Estimates for ideal, clean interfaces

Compound; Method; Remark; Interfacial work of separation [J m⁻²]
Cmcm CaAg(001)/Fm-3m CoSi2(111); surrogate r2SCAN+rVV10; -; 2.18
P6_3/mmc Ta2AlC(0001)/Fm-3m Co2MnSn(110); surrogate r2SCAN+rVV10; -; 4.73
Re(0001)/ZrSi2(001) (C49 structure); surrogate r2SCAN+rVV10; this method has passed no lab check, and failed one on pairs that react; 4.11
Fm-3m RbH(110) on P63/mmc WSe2(0001); surrogate r2SCAN+rVV10; -; 0.27
R-3m BaSiF6(10-10) on P-421m BaS3(001); surrogate r2SCAN+rVV10; -; 0.43
P6/mmm LaGa2(0001)/Pm-3m NbRh3(110); surrogate r2SCAN+rVV10; -; 3.95
Hf(0001)/ZrO2(−111) (baddeleyite structure); surrogate r2SCAN+rVV10; this method failed a lab check: a work of adhesion's change between two substrates; 2.43
Fd-3m LiGa(110) on P4/mmm FePd(101); surrogate r2SCAN+rVV10; -; 2.54
P4/mbm Hf3Si2(100)/P6_3/mmc V2AlC(0001); surrogate r2SCAN+rVV10; -; 4.09
P-3m1 Ta2C(0001)/Pbcn BiVO4(010); surrogate r2SCAN+rVV10; this method failed a lab check: work of separation; 3.07
Pa-3 PdAs2(111)/R-3m RbDyS2(0001); surrogate r2SCAN+rVV10; this method failed a lab check: work of separation; 0.43
Fm-3m ScB12(110) on P42/mnm V8N(100); surrogate r2SCAN+rVV10; -; 6.04
P6_3/mmc BaAgP(0001)/I4/mmm Pr2O2Te(101); surrogate r2SCAN+rVV10; -; 0.92
Pnma SrCaSi(100)/R-3m RbLaSe2(10-14); surrogate r2SCAN+rVV10; -; 0.79
R-3 MgPSe3(0001)/R-3m AgScO2(0001); surrogate r2SCAN+rVV10; -; 0.84
Pnma PbBr2(001) on P-3m1 CaMg2N2(0001); surrogate r2SCAN+rVV10; -; 0.56